Q: What does ML-r2SCAN meta-GGA give for PdNiSe [F4̄3m]?
A: The vibrational free energy (200 K) is -0.6 meV/atom.

Q: What does ML-r2SCAN meta-GGA give for ZrSn₃ [I4/mmm]?
A: The vibrational free energy (200 K) is -13.9 meV/atom.

Task: estimate the ML-r2SCAN meta-GGA result for LaAlGe₂O₇ [C2].
Answer: vibrational free energy (200 K) 65.7 meV/atom

Task: estimate the ML-r²SCAN+rVV10 result for AgBN₆H₃F₅ [P2₁].
Answer: vibrational free energy (200 K) 126.5 meV/atom